Output of a DFT surrogate for materials that may not exist (not simulated directly).

Within ML-r²SCAN+D3, a-Ge0.04As0.1Te0.86 (remark: a learned potential made the glass) is found to have an E_form of 0.12 eV atom⁻¹.
Within ML-r²SCAN, a-GeMgOxNy (Ge:Mg = 51:49, O:N = 73:27) (remark: a learned potential made the glass) is found to have an E_form of -1.99 eV atom⁻¹.
a-As0.53Sb0.15Te0.15Se0.17 was studied in ML-r²SCAN+D3 (remark: a learned potential made the glass), where its E_form equals 0.06 eV atom⁻¹.
amorphous Si48Sc28La24 oxide was studied in ML-r²SCAN (remark: a learned potential made the glass), where its E_form equals -3.36 eV atom⁻¹.
a-SiAlOxNy (Si:Al = 52:48, O:N = 80:20) was studied in ML-r²SCAN (remark: a learned potential made the glass), where its E_form equals -2.57 eV atom⁻¹.
amorphous Sb59La35Sc6 oxide was studied in ML-r²SCAN (remark: a learned potential made the glass), where its E_form equals -2.48 eV atom⁻¹.
a-La0.46Ta0.38Si0.16O1.96 was studied in ML-r²SCAN (remark: a learned potential made the glass), where its E_form equals -3.33 eV atom⁻¹.
a-Al0.52Sr0.39Si0.09O1.35 was studied in ML-r²SCAN (remark: a learned potential made the glass), where its E_form equals -3.18 eV atom⁻¹.
a-As0.23Sb0.17Te0.6 was studied in ML-r²SCAN+D3 (remark: a learned potential made the glass), where its E_form equals 0.07 eV atom⁻¹.
Within ML-r²SCAN, a-GeTiOxNy (Ge:Ti = 82:18, O:N = 78:22) (remark: a learned potential made the glass) is found to have an E_form of -1.87 eV atom⁻¹.
Within ML-r²SCAN, amorphous Y57Si39Ta4 oxide (remark: a learned potential made the glass) is found to have an E_form of -3.44 eV atom⁻¹.
Within ML-r²SCAN, a-SiTiYOxNy (Si:Ti:Y = 83:11:6, O:N = 69:31) (remark: a learned potential made the glass) is found to have an E_form of -2.32 eV atom⁻¹.
a-TaLaSiOxNy (Ta:La:Si = 52:26:22, O:N = 74:26) was studied in ML-r²SCAN (remark: a learned potential made the glass), where its E_form equals -2.61 eV atom⁻¹.
Within ML-r²SCAN+D3, a-Ge0.35Si0.19As0.08Te0.38 (remark: a learned potential made the glass) is found to have an E_form of 0.08 eV atom⁻¹.
Within ML-r²SCAN, a-Si0.47Al0.47Ti0.06O1.765 (remark: a learned potential made the glass) is found to have an E_form of -3.00 eV atom⁻¹.
Within ML-r²SCAN+D3, a-Ga0.03As0.26Se0.09S0.62 (remark: a learned potential made the glass) is found to have an E_form of -0.04 eV atom⁻¹.
a-Al0.38La0.3Si0.17Ta0.15O1.735 was studied in ML-r²SCAN (remark: a learned potential made the glass), where its E_form equals -3.29 eV atom⁻¹.
amorphous Al37Si23Y20Ta20 oxide was studied in ML-r²SCAN (remark: a learned potential made the glass), where its E_form equals -3.18 eV atom⁻¹.
a-Ga0.08Ge0.03As0.33Te0.32Se0.24 was studied in ML-r²SCAN+D3 (remark: a learned potential made the glass), where its E_form equals -0.05 eV atom⁻¹.
a-Mg0.68Al0.27Sc0.05O1.16 was studied in ML-r²SCAN (remark: a learned potential made the glass), where its E_form equals -2.92 eV atom⁻¹.
amorphous Sb35Si6Se59 was studied in ML-r²SCAN+D3 (remark: a learned potential made the glass), where its E_form equals -0.22 eV atom⁻¹.
Within ML-r²SCAN+D3, a-Ge0.2Si0.53As0.27 (remark: a learned potential made the glass) is found to have an E_form of -0.30 eV atom⁻¹.
Within ML-r²SCAN, amorphous Al62Se25Sc13 oxide (remark: a learned potential made the glass) is found to have an E_form of -2.80 eV atom⁻¹.
Within ML-r²SCAN, a-SiTaOxNy (Si:Ta = 80:20, O:N = 89:11) (remark: a learned potential made the glass) is found to have an E_form of -2.66 eV atom⁻¹.
Within ML-r²SCAN, a-Al0.48Mg0.28Si0.24O1.48 (remark: a learned potential made the glass) is found to have an E_form of -3.02 eV atom⁻¹.
a-Mg0.71Al0.24Ta0.05O1.195 was studied in ML-r²SCAN (remark: a learned potential made the glass), where its E_form equals -2.89 eV atom⁻¹.
Within ML-r²SCAN+D3, a-As0.15Te0.77S0.08 (remark: a learned potential made the glass) is found to have an E_form of 0.11 eV atom⁻¹.
Within ML-r²SCAN, amorphous Sc50Si41La9 oxide (remark: a learned potential made the glass) is found to have an E_form of -3.37 eV atom⁻¹.
a-Si0.12As0.22Se0.17S0.49 was studied in ML-r²SCAN+D3 (remark: a learned potential made the glass), where its E_form equals -0.24 eV atom⁻¹.
Within ML-r²SCAN, amorphous Si82Al18 oxynitride with 19% N (remark: a learned potential made the glass) is found to have an E_form of -2.51 eV atom⁻¹.
a-Y0.39Al0.37Si0.14La0.1O1.57 was studied in ML-r²SCAN (remark: a learned potential made the glass), where its E_form equals -3.43 eV atom⁻¹.
Within ML-r²SCAN+D3, a-Ge0.1Si0.04Te0.79Se0.07 (remark: a learned potential made the glass) is found to have an E_form of 0.06 eV atom⁻¹.